# Properties predicted by machine learning for materials that may not exist (not simulated directly)

ML-r2SCAN run on RaLa2MnO5 in No. 127 finished: effective mass of a hole (m*h) = 11.6 m_0
ML-r2SCAN run on GaOF in No. 146 finished: effective mass of a hole (m*h) = 6.6 m_0
ML-r2SCAN run on Sr(BF4)F in No. 15 finished: effective mass of a hole (m*h) = 11.0 m_0
ML-r2SCAN run on Cs2MgS3 in No. 12 finished: effective mass of a hole (m*h) = 3.14 m_0
ML-r2SCAN run on K2TlAgF6 in No. 146 finished: effective mass of a hole (m*h) = 4.6 m_0
ML-HSE06 with spin-orbit coupling where it matters, averaged at 300 K, over all directions run on NaZnAl2N3 in No. 12 finished: avg. mh* at the HSE06 level = 1.37 m_0
ML-r²SCAN+rVV10 run on SnPb4Br2Cl8 in No. 29 finished: effective mass of a hole (m*h) = 1.63 m_0
ML-r²SCAN+rVV10 run on Tl3Hg2PaSe6 in C2/m finished: effective mass of a hole (m*h) = 0.63 m_0
ML-r²SCAN+U run on Mn4SnBi3F22 in No. 4 finished: effective mass of a hole (m*h) = 18.8 m_0
ML-r²SCAN+U run on Ba2TiAs2PbO12 in No. 69 finished: effective mass of a hole (m*h) = 2.97 m_0
ML-r2SCAN run on Ba7TiN6 in No. 60 finished: effective mass of a hole (m*h) = 3.6 m_0
ML-r²SCAN+rVV10 run on H23C28SN5 in P-1 finished: effective mass of a hole (m*h) = 9.0 m_0
ML-r2SCAN run on Cs4OsO4 in No. 12 finished: effective mass of a hole (m*h) = 24.4 m_0
ML-r²SCAN+rVV10 run on Cr16H22Cl2O4S in P1 finished: effective mass of a hole (m*h) = 20.6 m_0
ML-r²SCAN+rVV10 run on P14H10ClBr3O4 in P-1 finished: effective mass of a hole (m*h) = 5.3 m_0
ML-r2SCAN run on ZnCuScSe3 in No. 63 finished: effective mass of a hole (m*h) = 0.62 m_0
ML-r²SCAN+rVV10 run on C2O2Br4 in No. 14 finished: effective mass of a hole (m*h) = 4.8 m_0
ML-r²SCAN+rVV10 run on KCuAsF6 in No. 5 finished: effective mass of a hole (m*h) = 23.3 m_0
ML-r²SCAN+rVV10 run on KAlHF3 in Cmmm finished: effective mass of a hole (m*h) = 2.78 m_0
ML-r2SCAN run on Mg9Sb2PN3 in No. 123 finished: effective mass of a hole (m*h) = 0.45 m_0
ML-r²SCAN+rVV10 run on Cs3ICl2 in No. 164 finished: effective mass of a hole (m*h) = 4.7 m_0
ML-r2SCAN run on Nd3CrS6 in No. 58 finished: effective mass of a hole (m*h) = 0.83 m_0
ML-r2SCAN run on RbZnAuS2 in No. 15 finished: effective mass of a hole (m*h) = 0.81 m_0
ML-r2SCAN run on Sc9Cu3AgRh3S20 in No. 72 finished: effective mass of a hole (m*h) = 1.57 m_0
ML-r2SCAN run on GaMoSbO6 in No. 8 finished: effective mass of a hole (m*h) = 3.06 m_0
ML-r2SCAN run on Ni3Pb(CO3)4 in No. 155 finished: effective mass of a hole (m*h) = 3.8 m_0
ML-r2SCAN run on Mg3FeInN4 in No. 33 finished: effective mass of a hole (m*h) = 3.3 m_0
ML-r²SCAN+rVV10 run on KCeTlBrCl4F in No. 121 finished: effective mass of a hole (m*h) = 1.67 m_0
ML-r2SCAN run on Sr2Pt3O8 in No. 166 finished: effective mass of a hole (m*h) = 2.12 m_0
ML-r2SCAN run on LaCuSnSe2S in No. 63 finished: effective mass of a hole (m*h) = 1.27 m_0
ML-r²SCAN+rVV10 run on Sr6Se5O in No. 12 finished: effective mass of a hole (m*h) = 0.95 m_0
ML-HSE06 with spin-orbit coupling where it matters, averaged at 300 K, over all directions run on Cd2Sn2As3P in No. 5 finished: avg. mh* at the HSE06 level = 0.34 m_0